Estimates, from a fitted model

Each compound, then its ML-estimated atomic volume [Å³ per atom]
Mg<sub>0.99</sub>Zn<sub>0.01</sub> | 23.3
Ca<sub>2</sub>HoRuO<sub>6</sub> | 12.61
PdBr<sub>4</sub> | 28.5
CsLi<sub>2</sub>TbO<sub>3</sub> | 15.21
CdFe<sub>2</sub>Sb<sub>2</sub>(VS<sub>4</sub>)<sub>6</sub> | 22.7
Ag3C6FeN8F6 | 14.74
La<sub>3</sub>Co<sub>2</sub> | 26.3
GaI<sub>12</sub>B<sub>4</sub>SeCl<sub>4</sub> | 35.2
Y4CoTb6Ge6 (space group Im-3m) | 23.9
Tl2Cu4O3 | 16.30
TiSn | 20.3
TbTlZnO<sub>3</sub> | 15.37
BaSrNb<sub>2</sub>S<sub>7</sub> | 23.4
KV<sub>2</sub>AgO<sub>4</sub>F<sub>4</sub> | 13.75
SnGe<sub>7</sub>Ru<sub>3</sub> | 16.68
Pr<sub>0.75</sub>Nd<sub>0.25</sub>Sn<sub>4</sub>Rh<sub>2</sub> | 21.6